# Approximate values from a learned model for known or invented materials

Calculations on Na$_4$Li$_2$Ca$_3$Ta$_6$O$_{21}$ (P-1) with ML-r²SCAN+U, with HSE06's ε∞ yield a static dielectric constant κ of 30.0.

With ML-HSEsol, we obtain for strontium tin oxide (Sr$_2$SnO$_4$) (Pnma) a static dielectric constant κ of 8.4.